Surrogate-model predictions for materials that may not exist.

Calculations on HfRh₃Ge₂ [P4/mmm, tetragonal] with ML-r2SCAN meta-GGA yield an absorption of a small sphere in water (400 to 700 nm) of 13.6 μm²/μm³.
With ML-r2SCAN meta-GGA, we obtain for Zr₃MgNi₄ [R-3m, rhombohedral] an absorption of a small sphere in water (400 to 700 nm) of 14.8 μm²/μm³.
With ML-r2SCAN meta-GGA, we obtain for Ba₂ScPt₂In₃ [Cm, monoclinic] an absorption of a small sphere in water (400 to 700 nm) of 19.0 μm²/μm³.
Calculations on Mg₄ScCa₅ [P4/mmm, tetragonal] with ML-r2SCAN meta-GGA yield an absorption of a small sphere in water (400 to 700 nm) of 35.9 μm²/μm³.
Calculations on Ru2GeSb [P21/m] with ML-r2SCAN meta-GGA yield an absorption of a small sphere in water (400 to 700 nm) of 10.0 μm²/μm³.
Calculations on GdIr5 [P6/mmm] with ML-r2SCAN meta-GGA yield an absorption of a small sphere in water (400 to 700 nm) of 12.8 μm²/μm³.
With ML-r2SCAN meta-GGA, we obtain for N2IrAl3 [P4/mmm] an absorption of a small sphere in water (400 to 700 nm) of 23.7 μm²/μm³.
Calculations on Co₃Ru [R-3m, rhombohedral] with ML-r2SCAN meta-GGA yield an absorption of a small sphere in water (400 to 700 nm) of 9.4 μm²/μm³.